amorphous Si64K26B10 oxide / ML-r2SCAN with HSE06's shift (remark: a learned potential made the glass; this method failed a lab check) / refractive index at 633 nm: 1.467
amorphous Hf60Si20Y20 oxynitride with 74% N / ML-r2SCAN with HSE06's shift (remark: a learned potential made the glass; this method failed a lab check) / refractive index at 633 nm: 2.461
a-Zn15Sn12.6Al9.3In3.6O59.5 / ML-r2SCAN with HSE06's shift (remark: a learned potential made the glass; this method failed a lab check) / refractive index at 633 nm: 1.965
a-Zn32In8.4Ga6O53.6 / ML-r2SCAN with HSE06's shift (remark: a learned potential made the glass; this method failed a lab check) / refractive index at 633 nm: 2.077
amorphous Si70B17Ni13 oxide / ML-r2SCAN with HSE06's shift (remark: a learned potential made the glass; this method failed a lab check) / refractive index at 633 nm: 1.501
amorphous Ta62Bi20Ge11Cu7 oxide / ML-r2SCAN with HSE06's shift (remark: a learned potential made the glass; this method failed a lab check) / refractive index at 633 nm: 2.131
a-Si33.1Mg8.8O24.4N33.7 / ML-r2SCAN with HSE06's shift (remark: a learned potential made the glass; this method failed a lab check) / refractive index at 633 nm: 1.831
a-Ta20.2Zn4.7Ge3.8Zr2.8O68.5 / ML-r2SCAN with HSE06's shift (remark: a learned potential made the glass; this method failed a lab check) / refractive index at 633 nm: 2.059